Calculated results with some random noise added

At the approximate HSE06 level, the Mg_Hf-Sr_Hf complex in HfZrO4 (Pc) (an ordered alloy) (remark: the host may rearrange around Mg_Hf–Sr_Hf(-2)) shows a thermodynamic charge transition level (-2/-4) from the valence band of 1.97 eV.
According to approximate HSE06, the 1NN complex of substitutional N on the O site with the Li interstitial in monoclinic HfO2 (remark: some electrons of N_O–Li_i(-2) may be the host's own) has a transition level above valence band (0/-2) of 5.86 eV.
At the approximate HSE06 level, a nearest-neighbor pair of Ga at a Si site and Cl on the C site in 4H-SiC shows a E(+1/0) − E_VBM of 2.48 eV.